Estimates, from a fitted model

# ML-estimated band gap E_g [eV]; ML-estimated formation enthalpy [eV per atom]; ML-estimated point of fusion [K]
BaGaHN2 is 2.88, -0.72, 1253
Cu2Sn0.49Si0.51S3 is 1.52, -0.50, 1162
Li0.12Zn0.88Ge1.5In0.5N3 is 2.73, -0.35, 1691
NaH0.2F0.8 is 8.72, -2.44, 1059
TiSbRh is 1.44, -0.88, 1792
CaBe1.6Zn0.4As2 (calcium beryllium zinc arsenide) is 1.32, -0.71, 1677
NbAuSe4 (niobium gold selenide) is 0.74, -0.52, 1143
Mg0.6Nb2Ni0.4O6 (magnesium niobium nickel oxide) is 3.02, -2.77, 1816
Rb2Hg6S7 (rubidium mercury sulfide) is 1.60, -0.52, 935
TiTeO is 0.38, -1.96, 1436
Al0.832Co0.168As0.1Sb0.9 is 0.76, -0.26, 1067
RbB0.9Ge5Bi0.1O12 is 4.58, -2.05, 1348
Cu2ZnS2 is 2.04, -0.53, 1322
Al0.5Ir0.5TlSe2 is 0.94, -0.56, 1128
CsInS3 (cesium indium sulfide) is 2.62, -0.91, 914
K6Sn1.88Ge0.12Se7 is 2.23, -1.12, 986